About these data: all values are estimated by a machine-learned model of the named method and are neither calculated nor measured. Some random noise has been added.

In the ML-r²SCAN description of substitutional Zn at the junction of a-Zn0.7Zr0.3O1.3 and Si(001) (remark: an idealized interface; a learned potential made the glass), the segregation energy (negative when the best interface site is more stable than a site inside the semiconductor) is -0.28 eV.
ML-HSE06 predicts the pairing energy for neutral defects (isolated defects minus complex) for a gold–chlorine defect pair (Au_i–Cl_i) in zinc-blende aluminum arsenide to be 1.44 eV.
Within ML-r²SCAN, the work of adhesion (energy per area to part the interface into relaxed surfaces, leaving the impurity where the energy is lower) for Ag(001) on Ti2N(101) (anti-rutile structure) with C at 8.2 atoms per nm² where the two meet (remark: not checked against measurements) comes to 1.08 J/m².
Q: What is the ML-r²SCAN+rVV10 work of separation after relaxation for Co(0001) in contact with Pt-terminated PtCoO2(0001) (delafossite structure) across an interface containing 6.3 atoms of C per square nanometre (remark: this method has passed no lab check, and failed one on pairs that react)? A: about 5.3 J/m².
For the binding energy Eb (neutral pair from neutral constituents, energy released on pairing) for Al on Si's site next to Re on Si's site in zinc-blende SiGe (F-43m, an ordered alloy), the ML-HSE06 value is 0.33 eV.
In the case of a vacancy of Ge next to Au on Si's site in zinc-blende SiGe (F-43m, an ordered alloy), the pairing energy (neutral pair from neutral constituents, > 0 is attractive) from ML-HSE06 is 1.5 eV.
For the E_bind (energy cost of separating the pair) for neutral defects of a cobalt–platinum defect pair (Co_{i}–Pt_{Si}) in zinc-blende SiGe (chemically ordered alloy), ML-HSE06 yields about 1.75 eV.
Within ML-HSE06, the neutral-interstitial binding energy for a complex of one vacancy and two B on adjoining lattice sites in diamond-cubic germanium after capturing interstitial Mo comes to 4.5 eV.
Within ML-HSE06, the binding energy of the complex (isolated defects minus complex) for neutral pair from neutral constituents for an interstitial Al atom adjacent to an interstitial Zn atom in h-boron nitride comes to 3.4 eV.
According to ML-HSE06, the interstitial-to-cluster binding energy for Si-I containing O at an interstitial site attached to a single S4V defect (remark: all defects neutral) equals 1.4 eV.
The value we adopt for the ML-r²SCAN+rVV10 interfacial work of separation (both surfaces relaxed, impurity retained by the one that binds it more strongly) of an interface holding 1.3e15 Mg atoms per square centimetre between TiAl(101) and IrO2(100) (rutile structure) (remark: this method has passed no lab check, and failed one on pairs that react) is about 3.36 J/m².
